# Neural-network predictions for real and hypothetical materials (not simulated directly)

Compound  Symmetry  Theory  Result
orthorhombic Sr4NbAl2Co5O18  Pnnm, orthorhombic  ML-r²SCAN+U and PBEsol+U  electronic contribution to the dielectric constant 7.57
johachidolite CaAlB3O7  -  ML-HSE06  electronic contribution to the dielectric constant 2.99
tetragonal K2HgSnSe4  I-42m, tetragonal  ML-HSEsol  electronic contribution to the dielectric constant 5.67
orthorhombic BaAl2S2O2  Cccm, orthorhombic  ML-HSE06  electronic contribution to the dielectric constant 3.51
KGeBr3  Pna21  ML-HSE06  electronic contribution to the dielectric constant 3.79
monoclinic K3MoO3(AsO4)  C2/m, monoclinic  ML-HSE06  electronic contribution to the dielectric constant 2.68
hexagonal SrBi2O6  P6_3/mcm, hexagonal  ML-PBEsol  electronic contribution to the dielectric constant 4.51
monoclinic Fe2SrB4O10  P2_1/c, monoclinic  ML-r²SCAN and HSE06  electronic contribution to the dielectric constant 3.44
monoclinic Cs4Li3B21H24  Cc, monoclinic  ML-r²SCAN  electronic contribution to the dielectric constant 2.64
Li6MgO4  P42/nmc  ML-r²SCAN+U and HSE06  electronic contribution to the dielectric constant 2.70
orthorhombic CoPd3O6  Cmmm, orthorhombic  ML-r²SCAN+U and PBEsol+U  electronic contribution to the dielectric constant 17.9
LaPO4  I41/amd  ML-HSE06  electronic contribution to the dielectric constant 3.00
orthorhombic Si3GeSb2Mo2O12  Cmcm, orthorhombic  ML-HSE06  electronic contribution to the dielectric constant 4.04
rhombohedral Pb2MgMoO6  R-3m, rhombohedral  ML-r²SCAN+U+rVV10 and HSE06  electronic contribution to the dielectric constant 5.70
orthorhombic Ca6Al3In3Se5S10  Imm2, orthorhombic  ML-r²SCAN  ion-clamped dielectric constant (r²SCAN) 5.38
KSrV2Ni3O10  Cm  ML-HSE06, on the structure from r²SCAN+U  electronic contribution to the dielectric constant 4.71